Machine-learning estimates, not calculations

baddeleyite-type HfO2, Ca on Hf's site next to Si on O's site | ML-estimated HSE06 | association energy for Ca_Hf(-2) + Si_O(+4) → Ca_Hf–Si_O(+2) 2.78 eV